Estimates, from a fitted model

Columns: ML-estimated dielectric constant; ML-estimated thermal conductivity λ [W/(cm K)]; ML-estimated bulk modulus K [GPa]
I4̄3m Ag₃S₄Ta 6.7 0.0072 30.4
Cl₅O₃ 4.22 0.0178 7.9
Al₂GePb₂S₁₀Sm₂ 26.7 0.0071 48.7
Cm B₃Fe₄O₁₀Y 10.3 0.0273 140
AlHO₅SiZn 7.5 0.0422 124
Gd₂H₇NO₅ 12.4 0.0176 60
Mg₃O₂₂Sb₆Si₂ 11.2 0.108 181
Br₃CaK₃O₁₂Si 7.1 0.0100 31.5
ScTaS4 32.5 0.0366 42.3
Ca₃O₁₃Ti₅ 45.5 0.0341 135
Br₂CaO₆ 6.8 0.0196 30.0
HfMg₃O₁₄P₂Pb₃ 19.4 0.0130 85
Ge₂MgO₁₅Sb₄Sr₄ 11.1 0.0128 63
BeSiP2 10.2 0.65 105
H7CSeBr3O4 5.4 0.0089 12.0
K₃PS₃ 7.2 0.0120 17.8
Ca2ZnTeO6 14.8 0.0260 146
CaGe₀.₂Ti₀.₈O₃ 149 0.0263 172
O₆RuSrTe 12.1 0.0431 92
Gd2I3N 11.0 0.0125 27.5
Ba₂LaO₆P 17.7 0.0189 106
Li₀.₀₅Ti₀.₀₀₆Ni₀.₉₃Sb₀.₀₁₄O 12.0 0.137 186
Dy₂Fe₂O₇Sr 24.1 0.0391 164
B₂O₁₂PtS₄ 5.0 0.0373 20.5